Estimates for ideal, clean interfaces

* SrCO3(001) [Pnma]/K2SO4(100) [Pnma]: ML-r2SCAN+rVV10 ideal work of separation (W_sep) 0.78 J/m2
* Ti2AlN(0001) [P63/mmc]/Ca2Pt3O8(0001) [R-3m]: ML-r2SCAN+rVV10 (remark: this method failed a lab check: work of separation) ideal work of separation (W_sep) 6.42 J/m2
* AlP(110) [F-43m]/ZnIn2Se4(100) [I-4]: ML-r2SCAN+rVV10 ideal work of separation (W_sep) 0.69 J/m2
* NiTe2(0001) [P-3m1]/CuTe(001) [Pmmn]: ML-r2SCAN+rVV10 ideal work of separation (W_sep) 0.37 J/m2
* Im-3m Mo(110) on P42/mnm CrO2(110): ML-r2SCAN+rVV10 ideal work of separation (W_sep) 3.02 J/m2
* Pb(100) [Fm-3m]/MgSc2S4(100) [Fd-3m]: ML-r2SCAN+rVV10 (remark: this method failed a lab check: work of separation) ideal work of separation (W_sep) 0.51 J/m2
* Cmcm ZrSi2(010) on I-4 Cu2ZnSnS4(001): ML-r2SCAN+rVV10 (remark: this method failed a lab check: work of separation) ideal work of separation (W_sep) 2.53 J/m2
* MoSi2(110) [I4/mmm]/Pt(110) [Fm-3m]: ML-r2SCAN+rVV10 ideal work of separation (W_sep) 4.87 J/m2
* TmTl(110) [Pm-3m]/KPrS2(10-14) [R-3m]: ML-r2SCAN+rVV10 (remark: this method failed a lab check: work of separation) ideal work of separation (W_sep) 0.82 J/m2
* NbP(103) [I41md]/Ag2F(01-11) [P-3m1]: ML-r2SCAN+rVV10 ideal work of separation (W_sep) 1.51 J/m2
* Pmn21 Cu3PSe4(010) on R-3m CaGa2As2(10-14): ML-r2SCAN+rVV10 ideal work of separation (W_sep) 0.57 J/m2
* Pm-3m Ni3Si(100) on P41212 Ti5Si4(101): ML-r2SCAN+rVV10 ideal work of separation (W_sep) 4.86 J/m2